Estimates for ideal, clean interfaces

According to estimated r2SCAN+rVV10, an Ag(111)/molybdenum disilicide-structured MoSi2(101) stack (remark: this method has passed no lab check, and failed one on pairs that react) has a work of separation of 2.32 J/m^2.

At the estimated r2SCAN+rVV10 level, Heusler Co2MnSn(100) deposited on tetragonal Ba2ZrO4(001) (remark: this method failed a lab check: work of separation) shows a work of separation of 1.51 J/m^2.

According to estimated r2SCAN+rVV10, tetragonal ZrH2(101) deposited on zircon-type ZrSiO4(100) (remark: this method failed a lab check: work of separation) has a work of separation of 1.27 J/m^2.

According to estimated r2SCAN+rVV10, cubic MgPd(100) deposited on cubic Cu3NbS4(100) (remark: this method failed a lab check: work of separation) has a work of separation of 1.3 J/m^2.

According to estimated r2SCAN+rVV10, Pnma TiSi(210) on Im-3m Mo(100) has a work of separation of 4.06 J/m^2.

According to estimated r2SCAN+rVV10, a CuZn(110)/X2 oxyorthosilicate-structured Y2SiO5(001) stack (remark: this method failed a lab check: a work of adhesion's change between two substrates) has a work of separation of 0.87 J/m^2.

At the estimated r2SCAN+rVV10 level, Fm-3m Na2S(110) on I41/amd HfSiO4(101) shows a work of separation of 1.34 J/m^2.

At the estimated r2SCAN+rVV10 level, a Cu3Au(111)/β-NaFeO2-structured LiGaO2(010) stack (remark: this method failed a lab check: a work of adhesion's change between two substrates) shows a work of separation of 1.07 J/m^2.

According to estimated r2SCAN+rVV10, orthorhombic IrGe(001) deposited on antiperovskite Ti3InN(100) has a work of separation of 3.71 J/m^2.

At the estimated r2SCAN+rVV10 level, AlB2-type YSi2(11-20) deposited on tetragonal Dy2O2Te(102) (remark: this method failed a lab check: work of separation) shows a work of separation of 1.1 J/m^2.

According to estimated r2SCAN+rVV10, hexagonal Ti3Se4(10-10) deposited on hexagonal BaAg5(10-10) has a work of separation of 1.15 J/m^2.

At the estimated r2SCAN+rVV10 level, a Sb(0001)/FeSi-structured RhSi(001) stack (remark: this method has passed no lab check, and failed one on pairs that react) shows a work of separation of 1.19 J/m^2.

According to estimated r2SCAN+rVV10, C2/c Cu6Sn5(100) on P-3m1 Ba3MgNb2O9(11-20) (remark: this method failed a lab check: work of separation) has a work of separation of 0.85 J/m^2.

At the estimated r2SCAN+rVV10 level, P63/mmc InSe(0001) on I4/mmm Sr4P2O(110) shows a work of separation of 0.45 J/m^2.

At the estimated r2SCAN+rVV10 level, rhombohedral Ni3Se2(01-12) deposited on fcc Au(100) shows a work of separation of 1 J/m^2.

At the estimated r2SCAN+rVV10 level, cubic LaTe(100) deposited on cubic ZnSe2(100) (remark: this method failed a lab check: work of separation) shows a work of separation of 2.09 J/m^2.

At the estimated r2SCAN+rVV10 level, rhombohedral NaYS2(10-14) deposited on orthorhombic SiS2(010) shows a work of separation of 0.35 J/m^2.

At the estimated r2SCAN+rVV10 level, cubic ZrMo2(110) deposited on hexagonal MgB2(0001) shows a work of separation of 5.54 J/m^2.

According to estimated r2SCAN+rVV10, F-43m BeTe(110) on Cmme Pb2OClF(010) has a work of separation of 0.59 J/m^2.

At the estimated r2SCAN+rVV10 level, a Cd(0001)/MnP-structured NiSi(210) stack (remark: this method has passed no lab check, and failed one on pairs that react) shows a work of separation of 1.83 J/m^2.

According to estimated r2SCAN+rVV10, Fm-3m Ag(110) on I4/mmm Sr3Ti2O7(001) (remark: this method failed a lab check: work of separation) has a work of separation of 0.76 J/m^2.

According to estimated r2SCAN+rVV10, cubic InSb(110) deposited on cubic SiC2N4(100) has a work of separation of 1.16 J/m^2.

According to estimated r2SCAN+rVV10, F-43m GaAs(111)B on F-43m ZnSe(111)A has a work of separation of 1.88 J/m^2.

According to estimated r2SCAN+rVV10, a Bi(0001)/tugarinovite-structured MoO2(010) stack (remark: this method has passed no lab check, and failed one on pairs that react) has a work of separation of 0.44 J/m^2.

According to estimated r2SCAN+rVV10, TaN(10-10) [P-6m2] deposited on hexagonal Hf2S(10-12) has a work of separation of 3.37 J/m^2.

According to estimated r2SCAN+rVV10, trigonal CaZn2P2(0001) deposited on orthorhombic Pb3O4(100) has a work of separation of 0.75 J/m^2.

At the estimated r2SCAN+rVV10 level, a Sc(0001)/rock salt-structured NbC(110) stack (remark: this method has passed no lab check, and failed one on pairs that react) shows a work of separation of 4.69 J/m^2.

According to estimated r2SCAN+rVV10, a Ga(010)/CrB-structured VB(111) stack (remark: this method has passed no lab check, and failed one on pairs that react) has a work of separation of 2.72 J/m^2.

According to estimated r2SCAN+rVV10, C15 YRh2(100) deposited on cubic Ba3SnO(100) has a work of separation of 2.48 J/m^2.

According to estimated r2SCAN+rVV10, hexagonal SrPd5(10-10) deposited on α-B6O(10-11) (remark: this method failed a lab check: work of separation) has a work of separation of 3.05 J/m^2.

At the estimated r2SCAN+rVV10 level, a Ce(111)/SiC(10−10) (4H type) stack (remark: this method failed its lab check) shows a work of separation of 3.58 J/m^2.

At the estimated r2SCAN+rVV10 level, tetragonal Ba2Nb5O9(001) deposited on rhombohedral LaCuO2(01-12) (remark: this method failed a lab check: work of separation) shows a work of separation of 1.11 J/m^2.